These calculated values have been blurred a little, so none is exact.

The table lists the approximate r2SCAN+rVV10 with HSE06 band edges valence offset (film less substrate) for cubic InAs (111)A on rhombohedral Cs2O (0001) as about -0.59 eV.
For Al on Si's site next to Y on Zr's site in ZrSiO4 (I41/amd), the transition level above valence band (-1/-2) expected from approximate PBE0 is about 1.20 eV.
Here the metastable transition level below conduction band (-1/-2) for F on O's site next to interstitial H in monoclinic HfO2 (P21/c) is given by approximate HSE as 0.1 eV.
For the migration barrier (in all three dimensions) for Sc migration by the vacancy mechanism in BAs (F-43m, zinc-blende, on B's site, paired with a vacancy of B, charge -3), the approximate HSE value is 3.46 eV.
Within the approximate HSE approximation, the metastable transition level below conduction band (0/-1) for a defect pair of a La-for-Hf substitution and an Al-for-Hf substitution in m-HfO2 (remark: the host may rearrange around Al_Hf–La_Hf(0)) takes the value about 4.10 eV.
When a Sn0.03125Si0.96875/Ge0.75Si0.25 heterostructure on a (110) Si0.25Ge0.75 substrate is treated with approximate HSE06 with spin–orbit coupling, the hole barrier from the first layer into the second is -0.26 eV.
When a crystalline Ir3Ni/Al2O3 stack, with 4.5 interfacial O atoms per nm² (remark: a learned potential made the glass) is treated with approximate r²SCAN, the unrelaxed work of separation is 1.41 J/m².
This section concerns In on Cd's site next to a vacancy of Cd in zinc-blende CdTe (F-43m), whose metastable transition level below conduction band (+1/0) in approximate HSE is about 1.55 eV.
Estimated transition level below conduction band (0/-1) for Hf on Al's site next to Zn on Al's site in wurtzite AlN (P63mc) (approximate HSE): about -0.4 eV.
As for a defect pair of a Si-for-Al substitution and a Hf-for-Al substitution in corundum (Al2O3), the binding energy (positive if they attract) (between neutral defects) with approximate HSE comes out at about 3.12 eV.
Within approximate HSE, the binding energy (positive if they attract) (Al_Hf(-1) + Nb_Hf(-1) → Al_Hf–Nb_Hf(-2)) for a defect pair of a Nb-for-Hf substitution and an Al-for-Hf substitution in baddeleyite-type HfO2 comes to about -0.2 eV.
Within the approximate HSE approximation, the binding energy (positive if they attract) (between neutral defects) for N on Si's site next to Zn on Si's site in diamond cubic Si (Fd-3m) takes the value about 1.9 eV.
For F_i at the GaP/Si(001) heterointerface (1.69×10¹⁴ cm⁻²), the approximate HSE energy relative to the main interface site (as an interstitial, in the interior of Si) is about 0.37 eV.
